Estimated by a model fitted to DFT

[estimated HSE06] diamond, N atom at an interstitial site beside Ge in place of one C atom: E_B (neutral) = 0.1 eV
[ML-HSE06] germanium, complex of P on the Ge site and interstitial Co: charge-neutral pair binding energy = -0.11 eV
[ML-HSE06] zinc-blende GaAs (F-43m), Ta_Ga-V_As complex: binding energy (positive if they attract) (Ta_Ga(+1) + v_As(-1) → Ta_Ga–v_As(0)) = 1.18 eV
[estimated HSE06] HfO2 (Pca21), La_Hf substitutional defect and an extra Co atom between lattice sites side by side: energy lowering upon pairing, La_Hf(-1) + Co_i(0) → La_Hf–Co_i(-1) = 0.36 eV
[ML-estimated HSE06] HfZrO4 (Pc), Si occupying one Zr site paired with the C-on-O substitution at nearest-neighbour distance, an ordered alloy: binding energy (positive if they attract) (Fermi level at mid-gap) = 2.94 eV
[ML-HSE06] bixbyite Sc2O3, S on O's site next to interstitial Cr: charge-conserving binding energy for S_O(0) + Cr_i(0) → S_O–Cr_i(0) = 0.45 eV
[ML-estimated HSE06] cubic BN, Ga_B-Na_B complex: binding energy (Fermi level at the conduction band's bottom) = -0.17 eV
[ML-HSE06] bulk 2H-MoS2, substitutional O on the S sublattice paired with a Na_i interstitial: binding energy, neutral complex from neutral partners = 0.1 eV
[surrogate HSE06] wurtzite GaN (P63mc), Sc_Ga-Cl_i complex: stabilization energy of the pair in Sc_Ga(0) + Cl_i(+1) → Sc_Ga–Cl_i(+1) = 0.45 eV
[ML-estimated HSE06] alpha-quartz GeO2 (P3121), C_O-Hf_Ge pair: pair binding energy for a Fermi level at mid-gap = -0.31 eV
[ML-predicted HSE06] InGaZnO4 (P2/m), nearest-neighbour pair of a single Na atom replacing Ga and Ti on the In sublattice, an ordered alloy: binding energy (positive if they attract) (between neutral defects) = 2.86 eV
[ML-estimated HSE06] silicon, interstitial O atom paired with the Ti-on-Si substitution at nearest-neighbour distance: charge-conserving binding energy for Ti_Si(0) + O_i(0) → Ti_Si–O_i(0) = 0.36 eV
[ML-predicted HSE06] Si2N2O (Cmc21), Be on Si's site next to Fe on Si's site: energy released by the reaction Be_Si(-1) + Fe_Si(0) → Be_Si–Fe_Si(-1) = 0.74 eV
[ML-estimated HSE06] hafnon (HfSiO4), La_Hf substitutional defect and one Ge atom in place of a host Hf atom side by side: stabilization energy of the pair in Ge_Hf(+1) + La_Hf(0) → Ge_Hf–La_Hf(+1) = 0.43 eV
[estimated HSE06] wurtzite BeO, vacancy of O next to interstitial Ni: binding energy, neutral complex from neutral partners = 1.66 eV
[ML-predicted HSE06] bixbyite In2O3, first-neighbour pair formed by Y substituting for In and a single Cl interstitial: neutral complex dissociation energy = 0.26 eV
[ML-HSE06] zinc-blende CdTe, first-neighbour pair formed by the As-on-Te substitution and a single C atom replacing Te: neutral complex dissociation energy = 0.52 eV
[ML-HSE06] anatase TiO2, F replacing an O atom paired with a Si_Ti substitution: binding energy (attraction positive) for F_O(+1) + Si_Ti(0) → F_O–Si_Ti(+1) = 0.07 eV
[ML-estimated HSE] zinc-blende Si0.5Ge0.5, defect pair of a vanadium substitutional on Ge and a P substitutional on Ge, ordered alloy: association energy for (P(Ge)-vanadium(Ge))•• formed from P(Ge)• + vanadium(Ge)• (> 0 is attractive) = -0.21 eV
[estimated HSE06 hybrid DFT] 4H-SiC, missing Si atom neighboring a vanadium interstitial defect: binding energy E_b (isolated defects minus complex) for E_F at the VBM = 3.3 eV
[ML-HSE06] α-quartz SiO2, B_Si-Nb_Si complex: charge-conserving binding energy for B_Si(-1) + Nb_Si(0) → B_Si–Nb_Si(-1) = 0.47 eV
[estimated HSE06] wurtzite AlN (P63mc), interstitial O in the first coordination shell of B at a site normally held by Al: binding energy when E_F lies at the conduction band's bottom = 0.39 eV
[ML-estimated HSE06] β-Ga2O3, Be_i-H_i pair: binding energy, neutral complex from neutral partners = 0.45 eV
[estimated HSE06] tetragonal SrTiO3, substitutional hafnium on the titanium sublattice paired with interstitial fluorine: binding energy of the complex formed via Hf_Ti(0) + F_i(+1) → Hf_Ti–F_i(+1) = 0.06 eV
[ML-estimated HSE06] β-Si3N4, P_Si-Te_N pair: binding energy of the neutral pair = 4 eV
[surrogate HSE06] fluorite CeO2, Na occupying one Ce site next to Te at a site normally held by O: pair binding energy at total charge +1 = 3.39 eV
[surrogate HSE06] rhombohedral LaAlO3, 1NN complex of Ag at a site normally held by La with Be on the Al sublattice: binding energy for E_F pinned at the valence band's top = 0.43 eV
[ML-HSE06] wurtzite ZnO (P63mc), Li-on-Zn substitution directly beside Ti at a site normally held by Zn: equilibrium binding energy at mid-gap = 1.12 eV
[ML-estimated HSE06] alpha-Al2O3 (R-3c), Be on Al's site next to Re on Al's site: binding energy at E_F = mid-gap = 0.72 eV
[estimated HSE06] B1 MgO, nearest-neighbor pair of a C_O substitution and Al at a Mg site: complex binding energy for total charge +7 = -1.84 eV
[surrogate HSE06] fluorite CaF2, N_F substitutional defect in the first coordination shell of Si occupying one Ca site: association energy for N_F(-2) + Si_Ca(+2) → N_F–Si_Ca(0) = 4.37 eV
[ML-predicted HSE06] monoclinic ZrO2, single Cl atom replacing O paired with Nb substituting for Zr at nearest-neighbour distance: energy gain upon Cl_O(0) + Nb_Zr(-1) → Cl_O–Nb_Zr(-1) = 0.57 eV